crystal  symmetry  case  theory  remark  E(0/+1) - E_VBM [eV]
HgZnSiS4  I-4  Zn on S's site  ML-r2SCAN with HSE06 band edges  further charges may be stable  1.82
TlInSiS4  Cm  Nb on Si's site  ML-r2SCAN+rVV10 with HSE06 band edges  further charges may be stable  1.59
ZnCu3Pb4O8  R-3m, no. 166  lithium-for-zinc substitution  ML-r2SCAN with HSE06 band edges  further charges may be stable  0.19
CdCoS2  Pna21, no. 33  sulfur vacancy defect  ML-DFT-HSE06  further charges may be stable  1.02
ZnGa2GeN4  I-42m, no. 121  silicon-for-nitrogen substitution  ML-DFT-HSE06  further charges may be stable  1.38
Sr2Zn2As3  C2/m, no. 12  silicon-for-arsenic substitution  ML-DFT-HSE06  further charges may be stable  0.01
Zn5Ga6O14  Cmc21, no. 36  oxygen self-interstitial  ML-DFT-HSE06  further charges may be stable  1.03
ordered Hf0.875Ti0.125O2  P1, no. 1  oxygen vacancy defect  ML-DD-RSH-CAM  further charges may be stable  4.64
Bi2AsS2  C2/m, no. 12  chlorine-for-sulfur substitution  ML-DD-RSH-CAM  further charges may be stable  0.60
Cd2AlTaO6  R-3, no. 148  fluorine-for-oxygen substitution  ML-r2SCAN with HSE06 band edges  further charges may be stable  4.32
GaSiAsSe  C2/m, no. 12  aluminum-for-silicon substitution  ML-r2SCAN+rVV10 with HSE06 band edges  further charges may be stable  0.01
BeS (beryllium sulfide)  F-43m, no. 216  chlorine-for-sulfur substitution  ML-DD-RSH-CAM  further charges may be stable  4.53
Rb5Zr4F21  P21, no. 4  strontium-for-rubidium substitution  ML-DFT-HSE06  further charges may be stable  7.40
PbCd(CO3)2  R-3, no. 148  nitrogen-for-carbon substitution  ML-r2SCAN with HSE06 band edges  further charges may be stable  1.74
BaAcScZrO6  C2/m  interstitial O  ML-DFT-HSE06  further charges may be stable  0.62
Ge8Si15CS48  P1, no. 1  silicon antisite on the sulfur site  ML-r2SCAN with HSE06 band edges  further charges may be stable  1.25
SrMg2(PO4)2  P21/c  O vacancy  ML-DFT-HSE06  further charges may be stable  2.43
Ca3SnO  Pm-3m  Eu on Ca's site  ML-DFT-HSE06  further charges may be stable  0.02
HgCd2Se3  Cc, no. 9  gold-for-selenium substitution  ML-r2SCAN+rVV10 with HSE06 band edges  further charges may be stable  0.80
K5Pr4Si4O16F  I-4, no. 82  fluorine vacancy defect  ML-DFT-HSE06  further charges may be stable; 4f levels left out  4.73
CuGa2AsSe2  I-4m2, no. 119  bromine-for-selenium substitution  ML-DFT-HSE06  further charges may be stable  0.86
orthorhombic scandium molybdate  -  hydrogen in an interstitial position  ML-DD-RSH-CAM  further charges may be stable  5.37
Ti2Pt2SnHf  Pm, no. 6  boron-for-hafnium substitution  ML-DFT-HSE06  further charges may be stable  0.15
LaI2F  Pnnm, no. 58  fluorine self-interstitial  ML-DFT-HSE06  further charges may be stable  0.84